Q: What does ML-DFT (r2SCAN) give for Co69Ni13Hf18 metallic glass (remark: a learned potential made the glass)?
A: The mean coordination number ⟨r⟩ is 12.4.

Task: estimate the ML-r²SCAN+rVV10 result for amorphous Sb13Ge12Te37Se38 (remark: a learned potential made the glass).
Answer: mean coordination number ⟨r⟩ 2.5

Q: What does ML-r²SCAN+rVV10 give for amorphous Ge43As14S20Se23 (remark: a learned potential made the glass)?
A: The mean coordination number ⟨r⟩ is 3.0.

Task: estimate the ML-DFT (r2SCAN) result for Ni70Si21B9 metallic glass (remark: a learned potential made the glass).
Answer: mean coordination number ⟨r⟩ 11.8